| formula | space group | functional | electron band mass [m_0] |
|---|---|---|---|
| Sr2Y3Ga4BiS14 | P3m1, No. 156 | ML-r2SCAN+rVV10 | 0.5 |